Y$_{3}$Ge$_{3}$O$_{10}$F in P2$_{1}$/c
functional: ML-r2SCAN
high-frequency relative permittivity: 3.29

amorphous La$_{2}$O$_{3}$-Lu$_{2}$O$_{3}$-WO$_{3}$-SrO (molar ratio 20.1:18.8:34.7:26.4)
functional: ML-r2SCAN
remark: a learned potential made the glass
static dielectric constant: 16.1

CrSi/AlN(000$\bar{1}$) metal-semiconductor junction
functional: ML-r2SCAN with HSE06 band edges
remark: this method failed a lab check
n-SBH: 2.25 eV

Cu$_{2}$GaBS$_{4}$ in I$\bar{4}$, Sm dopant on a Cu site, under the most favorable growth conditions for the defect
functional: ML-r2SCAN with HSE06 band edges
remark: further charges may be stable
defect formation energy E^f for a mid-gap Fermi level: 4.72 eV

intermetallic Cu$_{4}$Be in I4/mmm
functional: ML-r2SCAN
shear modulus μ: 54 GPa

intermetallic Pt$_{8}$Cu$_{2}$Au(0 0 1) surface in C2/m
functional: ML-r2SCAN
surface energy: 1.37 J/m²

CaTe$_{7}$Pt$_{21}$C$_{9}$(0 0 1) surface in P2/m
functional: ML-r2SCAN
workfunction: 4.55 eV

Tl3Y2BiSe6 in Cmcm
functional: ML-r2SCAN+rVV10
predicted energy gap: 0.85 eV

Al alloyed with Ta (T = 550 K)
functional: ML-r2SCAN
ΔG$_{seg}$ (bulk → GB): -0.32 eV

gallium selenide (Ga$_{2}$Se$_{3}$) in C2/m, (1 0 0) face
functional: ML-r2SCAN+rVV10
ionization potential (IP): 5.90 eV

Al2SbAs in I-42d, interstitial Sb
functional: ML-HSE06
remark: further charges may be stable
ε(0/+1) − E$_{v}$: 0.82 eV

amorphous SiO$_{2}$/HfO$_{2}$ interface modified by an oxide layer of 75 at.% Nd and 25 at.% Ac on a cation basis
functional: ML-r2SCAN
remark: a learned potential made the glass; this method failed a lab check; the HfO2 is largely crystalline
threshold-voltage change (ΔV$_{TH}$): -0.590 V

fluorite CaF$_{2}$(110)/rhombohedral CaCN$_{2}$(11$\bar{2}$0) stack
functional: ML-r2SCAN+rVV10 with HSE06 band edges
ΔE$_{v}$ (film relative to the substrate): -4.30 eV

lanthanum aluminum oxide (La$_{4}$Al$_{2}$O$_{9}$) in P2$_{1}$/c, Zr dopant on a La site, under the most favorable growth conditions for the defect
functional: ML-r2SCAN with HSE06 band edges
remark: further charges may be stable
defect formation energy E^f for a mid-gap Fermi level: -0.28 eV

cobalt manganese oxide (CoMn$_{2}$O$_{6}$) in P$\bar{3}$1m
functional: ML-HSE06
high-frequency relative permittivity: 7.07

amorphous Ge84Mg12B4 oxynitride with 39% N
functional: ML-r2SCAN+rVV10
remark: a learned potential made the glass
mass per unit volume: 4.34 g/cm3